Calculated results with some random noise added

| crystal | case | method | result |
|---|---|---|---|
| rhombohedral LaAlO3 | 1NN complex of one Mg atom in place of a host Al atom with Mg substituting for Al | approximate HSE06 | energy gain upon Mg_Al(-1) + Mg_Al(-1) → Mg_Al–Mg_Al(-2) -0.46 eV |
| β-Ga2O3 | O vacancy beside Zn at a Ga site | approximate HSE06 | neutral complex dissociation energy 1.81 eV |